Surrogate-model predictions

Calculations on a film of trigonal CaMg₂Sb₂(0001) on hexagonal PbI₂(0001) with ML-predicted r2SCAN+rVV10 yield a W_sep of 0.31 J/m^2.
Calculations on a film of orthorhombic OsAs₂(101) on trigonal CuScS₂(112̄0) with ML-predicted r2SCAN+rVV10 yield a W_sep of 1.53 J/m^2.
With ML-predicted r2SCAN+rVV10, we obtain for P4/mmm Sr2Nb5O9(001) on P4/nmm LaSF(001) (remark: this method failed a lab check: work of separation) a W_sep of 1.39 J/m^2.
With ML-predicted r2SCAN+rVV10, we obtain for a film of cubic FeSi(100) on cubic Rb₂Te(110) a W_sep of 0.73 J/m^2.
With ML-predicted r2SCAN+rVV10, we obtain for a film of orthorhombic Cu₃Ge(100) on tetragonal SnO₂(100) (remark: this method failed a lab check: work of separation) a W_sep of 1 J/m^2.
Calculations on R-3m GeSb2Te4(0001) on Cmc21 K2S3(010) with ML-predicted r2SCAN+rVV10 yield a W_sep of 0.33 J/m^2.
Calculations on a film of hexagonal MoN(101̄0) on tetragonal TiAlN₂(001) [rock salt (100)] with ML-predicted r2SCAN+rVV10 yield a W_sep of 3.55 J/m^2.
With ML-predicted r2SCAN+rVV10, we obtain for a film of cubic Laves phase ScNi₂(111) on ε-GaSe(0001) (remark: this method failed a lab check: work of separation) a W_sep of 1.38 J/m^2.
With ML-predicted r2SCAN+rVV10, we obtain for a film of A15 Nb₃Te(110) on orthorhombic Ca₂Ga₂O₅(010) (remark: this method failed a lab check: work of separation) a W_sep of 3.15 J/m^2.
Calculations on a film of tetragonal CoPt(001) on hexagonal NbB₂(0001) with ML-predicted r2SCAN+rVV10 yield a W_sep of 5.79 J/m^2.
With ML-predicted r2SCAN+rVV10, we obtain for Fm-3m AcH2(111) on F-43m GaAs(111)A (remark: this method failed a lab check: work of separation) a W_sep of 1.51 J/m^2.
With ML-predicted r2SCAN+rVV10, we obtain for Fm-3m Ag(100) on Fd-3m Fe3O4(110) a W_sep of 1.3 J/m^2.
With ML-predicted r2SCAN+rVV10, we obtain for Ca(001) on Ta2C(0001) (anti-CdI2 structure) (remark: this method has passed no lab check, and failed one on pairs that react) a W_sep of 2.14 J/m^2.
With ML-predicted r2SCAN+rVV10, we obtain for a film of cubic V₃Si(100) on face-centered cubic Ni(100) a W_sep of 5.34 J/m^2.
Calculations on Pnma PtGe(001) on I4/mmm WSi2(110) with ML-predicted r2SCAN+rVV10 yield a W_sep of 2.54 J/m^2.
With ML-predicted r2SCAN+rVV10, we obtain for a film of trigonal NiTe₂(0001) on rhombohedral SmSI(0001) (remark: this method failed a lab check: work of separation) a W_sep of 0.22 J/m^2.
Calculations on a film of tetragonal CoPt(100) on hexagonal GaN(101̄0) with ML-predicted r2SCAN+rVV10 (remark: this method failed a lab check: work of separation) yield a W_sep of 2.12 J/m^2.
With ML-predicted r2SCAN+rVV10, we obtain for a film of hexagonal Zr(101̄1) on cubic ScAl₃(110) a W_sep of 3.37 J/m^2.
Calculations on a film of triclinic In₄Sn₃O₁₂(011̄) on hexagonal GaS(0001) with ML-predicted r2SCAN+rVV10 yield a W_sep of 0.42 J/m^2.
Calculations on a film of tetragonal K₂PtCl₄(111) on tetragonal K₂PdCl₄(111) with ML-predicted r2SCAN+rVV10 yield a W_sep of 0.5 J/m^2.
With ML-predicted r2SCAN+rVV10, we obtain for a film of trigonal BeF₂(101̄0) on triclinic HfZrO₄(101) [baddeleyite (-101)] a W_sep of 1.73 J/m^2.
Calculations on Fe(110) on V-ended V2AlC(0001) (211 MAX structure) with ML-predicted r2SCAN+rVV10 (remark: this method has passed no lab check, and failed one on pairs that react) yield a W_sep of 5.37 J/m^2.
With ML-predicted r2SCAN+rVV10, we obtain for a film of fcc Co(100) on tetragonal TiGa₃(112) a W_sep of 3.72 J/m^2.
Calculations on a film of hexagonal WC(101̄1) on palmierite-type Sr₃V₂O₈(011̄2) with ML-predicted r2SCAN+rVV10 (remark: this method failed a lab check: work of separation) yield a W_sep of 1.45 J/m^2.